Ca<sub>4</sub>Cu<sub>5</sub>Zn (P4/mmm) | ML-r2SCAN | colour CIELAB (L*): 86
Sc<sub>5</sub>Pt<sub>2</sub>Al<sub>4</sub> (Pbam) | ML-r2SCAN | reflectance (450 nm): 50 %
Ca2Sn (Pnma) | ML-r2SCAN | magnetic moment: 0.00 μB/atom
Mg3Rh2Pt (P4/mmm) | ML-r2SCAN | predicted band gap with spin-orbit coupling: 0.0 eV
LuCrMoO<sub>6</sub> (P-31c) | ML-r²SCAN+U shifted to the HSE06 gap | Abbe number: 11
K2BeSe2 (Ibam) | ML-r²SCAN+rVV10 shifted to the HSE06 gap | onset of direct absorption at 10 per μm: 4.7 eV
Na3P (Fm-3m) | ML-r2SCAN | highest polar longitudinal frequency: 265 cm-1
Na<sub>3</sub>LaU<sub>2</sub>Te<sub>6</sub> (C2/m) | ML-r²SCAN+rVV10 and r²SCAN | strongest infrared line: 113 cm-1
Ba<sub>2</sub>GeTe<sub>2</sub>S<sub>2</sub> (P2<sub>1</sub>/m), at 300 K | ML-r²SCAN+rVV10 | median lifetime (heat carriers): 12 ps
Eu<sub>3</sub>Rh<sub>5</sub>O<sub>12</sub> (Ia-3d) | ML-r2SCAN | magnetisation: 0.88 T
Li2SrSiO4 (P3121) | ML-r2SCAN | total infrared intensity: 4440 km/mol
Zr5InBi2 (I4/mcm) | ML-r2SCAN | reflectance (dip in reflectance): 40 %
HfNi4Al3 (R-3m) | ML-r2SCAN | mean sound speed: 3.1 km/s
HfZr2Ni (P-3m1) | ML-r2SCAN | elastic constant (C44): 40 GPa
Y5In4Mn (P4/mmm) | ML-r2SCAN | lowest plasma frequency: 2.3 eV
Cs5Rb5Sr3Ca3 (Cmcm) | ML-r2SCAN | highest plasma frequency: 1.8 eV